Approximate values from a learned model (not first-principles results)

We ran ML-HSE06 + SOC on AlAs/In0.0625Ga0.9375P0.625Sb0.375 on GaAs(001) (remark: this method failed a lab check) and found that its hole barrier from the first layer into the second is -0.92 eV. When the In₀.₅₆₂₅Ga₀.₄₃₇₅As–Hg₀.₁₈₇₅Cd₀.₈₁₂₅S heterointerface grown on InAs(001) is calculated with ML-HSE06 + SOC (remark: this method failed a lab check), the hole barrier from the first layer into the second is 1.05 eV. We ran ML-HSE06 + SOC on the In₀.₃₁₂₅Ga₀.₆₈₇₅As₀.₂₅Sb₀.₇₅–In₀.₄₃₇₅Al₀.₅₆₂₅Sb heterointerface grown on InAs(110) (remark: this method failed a lab check) and found that its hole barrier from the first layer into the second is -0.01 eV. We ran ML-HSE06 + SOC on the In₀.₅Ga₀.₅P–GaAs₀.₈₇₅Sb₀.₁₂₅ heterointerface grown on GaAs(110) (remark: this method failed a lab check) and found that its hole barrier from the first layer into the second is -0.69 eV. When AlAs/Si0.53125Ge0.46875 on Ge(110) is calculated with ML-HSE06 + SOC (remark: this method failed a lab check), the hole barrier from the first layer into the second is -0.85 eV. When the InAs₀.₄₃₇₅P₀.₅₆₂₅–ZnS₀.₁₈₇₅Te₀.₈₁₂₅ heterointerface grown on InP(110) is calculated with ML-HSE06 + SOC (remark: this method failed a lab check), the hole barrier from the first layer into the second is 0.02 eV. When the MgS₀.₇₅Te₀.₂₅–In₀.₁₈₇₅Al₀.₈₁₂₅As₀.₁₂₅P₀.₈₇₅ heterointerface grown on GaAs(001) is calculated with ML-HSE06 + SOC (remark: this method failed a lab check), the hole barrier from the first layer into the second is -0.43 eV. When the In₀.₁₈₇₅Al₀.₁₈₇₅Ga₀.₆₂₅As–AlAs₀.₉₃₇₅P₀.₀₆₂₅ heterointerface grown on AlAs(001) is calculated with ML-HSE06 + SOC (remark: this method failed a lab check), the hole barrier from the first layer into the second is 0.56 eV. We ran ML-HSE06 + SOC on Al0.4375Ga0.5625As/In0.0625Al0.4375Ga0.5As0.3125P0.6875 on Ge(001) (remark: this method failed a lab check) and found that its hole barrier from the first layer into the second is 0.20 eV. When the MgS₀.₂₅Te₀.₇₅–Zn₀.₃₁₂₅Mg₀.₆₈₇₅Te heterointerface grown on MgSe₀.₁₈₇₅Te₀.₈₁₂₅(110) is calculated with ML-HSE06 + SOC (remark: this method failed a lab check), the hole barrier from the first layer into the second is -0.29 eV. We ran ML-HSE06 + SOC on the In₀.₆₈₇₅Ga₀.₃₁₂₅As–In₀.₀₆₂₅Ga₀.₉₃₇₅Sb heterointerface grown on AlP₀.₂₅Sb₀.₇₅(001) (remark: this method failed a lab check) and found that its hole barrier from the first layer into the second is -0.71 eV. When the Zn₀.₀₆₂₅Mg₀.₉₃₇₅S₀.₆₂₅Se₀.₁₂₅Te₀.₂₅–InAs heterointerface grown on InP(001) is calculated with ML-HSE06 + SOC (remark: this method failed a lab check), the hole barrier from the first layer into the second is -1.29 eV.